Estimates from a network trained on simulations for real and hypothetical materials.

At the ML-HSE06 + spin-orbit coupling level, the Al0.0625Ga0.9375As0.8125Sb0.1875/In0.75Ga0.25As0.5P0.5 heterojunction, pseudomorphic on GaAs(001) (remark: this method failed a lab check) shows a hole barrier from the first layer into the second of 0.29 eV.